Approximate values: calculated results with some random noise added.

As for C migration by the vacancy mechanism in HfO2 (Pca21, polar orthorhombic, on O's site, paired with a vacancy of O, charge -2), the migration barrier ΔE_m in all three dimensions (upper limit) with approximate r2SCAN comes out at 2.68 eV.
The approximate r2SCAN number for the (1 0 0) in-plane migration barrier of migration of the palladium interstitial in monoclinic hafnium oxide (2+ charge state) is 3.88 eV.
The approximate HSE06 data give the (3+/+) charge transition level above the VBM for Cl on O's site next to Sr on Zr's site in monoclinic ZrO2 (P21/c) (remark: Cl_O–Sr_Zr(+1) has rearranged away from the named sites; the host may rearrange around Cl_O–Sr_Zr(+1)) as 1.46 eV.
For the hole barrier from WSe2 into ZnPS3 of the ZnPS3/WSe2 vdW heterojunction (remark: this method failed a lab check: barrier for holes), approximate r2SCAN+rVV10 with HSE06 band edges yields 1.4 eV.
The value we adopt for the approximate HSE06 (0/-) charge transition level below the CBM of B vacancy in BN (F-43m) is about 3.75 eV.
We consider carbon occupying the silicon site at the interface of GaP grown on (001)-oriented silicon (1.69×10¹⁴ atoms/cm²), for which the approximate r2SCAN interfacial segregation energy (Si bulk reference) is -0.37 eV.
The pairing energy (neutral pair from neutral constituents, energy released on pairing) obtained with approximate HSE06 for an indium dopant on a tin site paired with a tin monovacancy (In_Sn–V_Sn) in alpha-tin monoxide is 0.21 eV.
The approximate r2SCAN data give the (-/2-) charge transition level above the VBM for a titanium dopant on a silicon site paired with a carbon self-interstitial (Ti_Si–C_i) in 4H-silicon carbide (#186) as 2.29 eV.
Density functional theory with approximate HSE06 puts the pairing energy (neutral pair from neutral constituents, energy released on pairing) for antisite carbon on the silicon sublattice paired with a phosphorus dopant on a silicon site (C_Si–P_Si) in 4H-silicon carbide (#186) at 0.0 eV.
Note that the approximate LDA (VASP, on a learned potential's structure) per-defect segregation energy for a (10-15) ruthenium grain boundary (form 2) containing an interstitial sulfur impurity at position 1 is about -1.8 eV.
With the approximate r2SCAN functional, the lowest energy found at a separation of 3.56 Å relative to the nearest-neighbor pair (charge state +1) for an aluminum dopant on a titanium site paired with an oxygen monovacancy (Al_Ti–V_O) in rutile (titanium dioxide) (remark: sensitive to the host's soft mode) works out to about 0.3 eV.
At the approximate r2SCAN level, the segregation energy from bulk GaN for the Be-on-Ga or Be-on-In substitutional defect at the interface of In0.25Ga0.75N on (0001) GaN (2.85×10¹⁴ atoms/cm²) is about -0.21 eV.
The hole injection barrier obtained with approximate r2SCAN with HSE06 band edges for TiZn3 on 6H-SiC(0001) (remark: this method failed its lab check) is about 2.33 eV.
The value we adopt for the approximate HSE06 pairing energy (Sr_La′ + V_O^× → (Sr_La-V_O)′, energy released on pairing) of a strontium dopant on a lanthanum site paired with an oxygen monovacancy (Sr_La–V_O) in rhombohedral perovskite lanthanum aluminate is 0.0 eV.
At the approximate HSE06 level, the (0 0 1) in-plane migration barrier for migration of the gold interstitial in bulk 2H-molybdenum disulfide (1+ charge state) (remark: r2SCAN's barrier changed by -0.11 eV from the smaller supercell to the larger, so it may not be converged in the cell's size) is 0.05 eV.
The approximate r2SCAN functional places the change in the band offsets of Si0.5Ge0.5 relative to Si for O as an interstitial at the interface of Si0.5Ge0.5 on Si(110) (1.19×10¹⁴ per cm²) (remark: the alloy is an ordered stand-in) at about 0.02 eV.
